Output of a DFT surrogate for possibly hypothetical materials (not first-principles results)

With ML-r2SCAN meta-GGA, we obtain for YbCu₂Si₂ (space group I4/mmm) an interband imaginary permittivity ε″ at 0.75 eV of 41.4.

With ML-r2SCAN meta-GGA, we obtain for ordered PtGe₀.₇₅Si₀.₂₅ (space group Pm) a ρλ product along the least favorable axis of 23.3 ×10⁻¹⁶ Ω m².

With ML-r2SCAN meta-GGA, we obtain for Lu₄Mg₈Sc₂Ag₃Pd₁₆ (space group P1̄) an interband imaginary permittivity ε″ at 3 eV of 8.8.

With ML-r2SCAN meta-GGA, we obtain for SrY₂Ga₆ (space group P6/mmm) a ρ × λ (best axis) of 17.9 ×10⁻¹⁶ Ω m².

With ML-r2SCAN meta-GGA, we obtain for La₃PtAg₂ (space group Cmmm) an imaginary part of the dielectric constant at a wavelength of 633 nm of 14.6.

Calculations on strontium borohydride (space group Cmc2₁) with ML-r2SCAN shifted to the HSE06 gap yield a η_max of an ideal 0.5 μm thick solar cell (direct transitions only) of 0.0 %.

Calculations on TbMg₄Co₄ (space group P4₂/nmc) with ML-r2SCAN meta-GGA yield an interband imaginary permittivity ε″ at 0.5 eV of 58.

Calculations on Al₃In₃Sn₄Au₆S₁₇ (space group I4̄) with ML-r2SCAN meta-GGA yield an estimated hydrostatic deformation potential of the gap (dE_g/dlnV) of 0.55 eV.